Surrogate-model predictions

{"compound": "film of Cs2TeCl6(100) on trigonal GeO2(01-11)", "method": "ML-estimated r2SCAN+rVV10", "work of separation [J/m²]": 0.4}
{"compound": "film of δ-NbN(100) on MgSe2(100)", "method": "ML-estimated r2SCAN+rVV10", "remark": "this method failed a lab check: work of separation", "work of separation [J/m²]": 1}
{"compound": "Fm-3m Rh(110) on Fm-3m LaTe(100)", "method": "ML-estimated r2SCAN+rVV10", "work of separation [J/m²]": 2.9}
{"compound": "I-4 ZnGa2Te4(100) on P21/c TlAsS2(001)", "method": "ML-estimated r2SCAN+rVV10", "work of separation [J/m²]": 0.3}
{"compound": "film of CoPt(001) on Ba2TiO4(001)", "method": "ML-estimated r2SCAN+rVV10", "remark": "this method failed a lab check: work of separation", "work of separation [J/m²]": 0.5}
{"compound": "F-43m ZnS(110) on Fm-3m Rb2O(110)", "method": "ML-estimated r2SCAN+rVV10", "work of separation [J/m²]": 1}
{"compound": "film of Pt3Te4(0001) on NaHoS2(0001)", "method": "ML-estimated r2SCAN+rVV10", "remark": "this method failed a lab check: work of separation", "work of separation [J/m²]": 0.4}
{"compound": "film of ErAs(100) on Th2N2Te(102)", "method": "ML-estimated r2SCAN+rVV10", "remark": "this method failed a lab check: work of separation", "work of separation [J/m²]": 1}